the francium thallium nickel fluoride Fr2TlNi2F7 (space group I4/mmm) was studied in ML-r²SCAN+U, where its electron effective mass equals 3.1 m0.
Ca2CeZrI4Br4 (space group P-3m1) was studied in ML-hybrid DFT (HSE06), where its predicted band gap E_g equals 0.89 eV.